Properties predicted by machine learning (not calculations)

According to ML-r²SCAN, V7GaAs2Te2 (space group I4/mmm) has an interband ε2 (5 eV) of 8.9.
According to ML-r²SCAN, Ni6SnZn5 (space group Immm) has an interband ε2 (5 eV) of 9.5.
According to ML-r²SCAN, Ho3Hf2MgInGa3 (space group P-3m1) has an interband ε2 (5 eV) of 7.91.
According to ML-r²SCAN, Zr2Ru5GeSi2 (space group P4/mbm) has an interband ε2 (5 eV) of 12.3.
According to ML-r²SCAN, KAu4Sn2 (space group I-4c2) has an interband ε2 (5 eV) of 4.65.
At the ML-r²SCAN level, NbFe2SiP (space group I4mm) shows an interband ε2 (5 eV) of 11.3.
At the ML-r²SCAN level, Y2Co5Ni5 (space group Cmcm) shows an interband ε2 (5 eV) of 6.21.
At the ML-r²SCAN level, LaCo2Ga (space group R-3m) shows an interband ε2 (5 eV) of 6.05.
According to ML-r²SCAN, InW2Pt3 (space group P4/mmm) has an interband ε2 (5 eV) of 11.3.
At the ML-r²SCAN level, Au3Cu (space group P4/mmm) shows an interband ε2 (5 eV) of 4.76.
At the ML-r²SCAN level, In10FeAl4 (space group I4/m) shows an interband ε2 (5 eV) of 3.05.
According to ML-r²SCAN, Zr4W3Pt (space group Pmmm) has an interband ε2 (5 eV) of 14.6.